Estimates for ideal, clean interfaces

## P63/mmc Ru2B3(10-12) on P-6m2 NbN(10-10)
ML-r2SCAN+rVV10 results
work of separation (WoS): 3.01 J m⁻²

## orthorhombic Pd3Te2(021)/tetragonal TaRu(111) interface
ML-r2SCAN+rVV10 results
work of separation (WoS): 3.52 J m⁻²

## cubic YAg(100)/rhombohedral Bi4Se3(0001) interface
ML-r2SCAN+rVV10 results
work of separation (WoS): 3.3 J m⁻²

## hexagonal La(0001)/orthorhombic PtSi(011) interface
ML-r2SCAN+rVV10 results
work of separation (WoS): 3.02 J m⁻²